Machine-learning estimates, not calculations

Ru (10-11)/WP2 (010) interface by ML-r²SCAN+rVV10 → work of separation 4 J/m²
W2C (101)/Mg (10-11) interface by ML-r²SCAN+rVV10 → work of separation 2.99 J/m²
AlSb (100)/cubic GeTe (100) interface by ML-r²SCAN+rVV10 → work of separation 0.89 J/m²
Au (111)/cubic CuI (110) interface by ML-r²SCAN+rVV10 (remark: this method failed a lab check: work of separation) → work of separation 0.73 J/m²
Nb3B4 (001)/cubic C (100) interface by ML-r²SCAN+rVV10 (remark: this method failed a lab check: work of separation) → work of separation 4.23 J/m²
P63/mmc Ho(10-10) on Pnma Ni2Si(100) by ML-r²SCAN+rVV10 → work of separation 3.86 J/m²
P-6m2 NbN(10-11) on Pnma PrScO3(100) by ML-r²SCAN+rVV10 (remark: this method failed a lab check: work of separation) → work of separation 2.58 J/m²
Ta2AlC (0001)/FePt (001) interface by ML-r²SCAN+rVV10 → work of separation 6.03 J/m²
ThRh3 (110)/cubic SrZrO3 (100) interface by ML-r²SCAN+rVV10 (remark: this method failed a lab check: work of separation) → work of separation 2.07 J/m²
R-3c Cr2O3(0001) on Fm-3m SrF2(111) by ML-r²SCAN+rVV10 → work of separation 0.82 J/m²
Cu15Si4 (100)/MoP (10-10) interface by ML-r²SCAN+rVV10 → work of separation 2.39 J/m²
Mo2N (101) (anti-anatase type) with a CuAu (101) overlayer by ML-r²SCAN+rVV10 (remark: this method has passed no lab check, and failed one on pairs that react) → work of separation 2.68 J/m²
AgMg(110) on Al-ended V2AlC(0001) (211 MAX structure) by ML-r²SCAN+rVV10 (remark: this method has passed no lab check, and failed one on pairs that react) → work of separation 2.38 J/m²
NbAs (001)/CoGe (100) interface by ML-r²SCAN+rVV10 → work of separation 3.77 J/m²
Zr3Si (100)/BaCO3 (101) interface by ML-r²SCAN+rVV10 (remark: this method failed a lab check: work of separation) → work of separation 1.24 J/m²
Ti(0001) on Ti-ended Ti2SC(0001) (211 MAX structure) by ML-r²SCAN+rVV10 (remark: this method has passed no lab check, and failed one on pairs that react) → work of separation 4.22 J/m²